ML-r2SCAN+rVV10 predicts that bilayer ZnMn4H2O4(H2O)2 (remark: this method failed a lab check) has a separation work of 0.53 J/m^2.